Surrogate-model predictions

compound	space group	system	theory	remark	result
monoclinic ZrO2	P21/c	Ba on Zr's site next to Hf on Zr's site	surrogate HSE06	shallow levels aren't counted	(+/0) charge transition level above the VBM 0.66 eV
zinc-blende AlAs	F4̄3m, #216	Ge–Ti defect pair (Ge_Al–Ti_Al)	ML-HSE06	-	binding energy (isolated defects minus complex) for neutral pair from neutral constituents 0.54 eV
wurtzite AlN	P6₃mc, #186	Fe–Y defect pair (Fe_Al–Y_Al)	estimated HSE06	shallow levels aren't counted	(0/-) charge transition level below the CBM 2.28 eV
fluorite-type CaF₂	Fm3̄m, #225	interstitial As diffusion, q=+1	ML-estimated r2SCAN	-	migration barrier 1.21 eV
molybdenite (MoS₂)	P6₃/mmc, #194	Be–Se defect pair (Be_Mo–Se_S)	ML-estimated HSE06	shallow levels aren't counted	(0/-) charge transition level above the VBM 0.34 eV
cassiterite (SnO₂)	-	F–W defect pair (F_O–W_Sn)	estimated HSE06	-	binding energy (isolated defects minus complex) for (F_O-W_Sn)• formed from F_O• + W_Sn× 0.16 eV
corundum Al₂O₃	R3̄c, #167	interstitial W diffusion, q=+6	ML-estimated r2SCAN	-	migration barrier 4.9 eV
rutile TiO2	P42/mnm	Be on Ti's site next to S on O's site	ML-HSE06	-	binding energy (isolated defects minus complex) for (Be_Ti-S_O)× formed from Be_Ti′′ + S_O•• 1.18 eV
zinc-blende ZnSe	F4̄3m, #216	interstitial Co diffusion, q=+1	estimated r2SCAN	-	migration barrier 0.43 eV
hafnon (HfSiO₄)	-	Sn–vacancy defect pair (Sn_Hf–V_O)	ML-HSE06	shallow levels aren't counted	(-/2-) charge transition level above the VBM 5.32 eV
C54 TiSi₂	Fddd, #70	vacancy-assisted diffusion of substitutional S on Si sites	estimated r2SCAN	-	migration barrier 0.98 eV
BeO	P63mc	Zr migration by the vacancy mechanism, wurtzite, on Be's site, paired with a vacancy of Be, charge 0	ML-r2SCAN	-	migration barrier 2.47 eV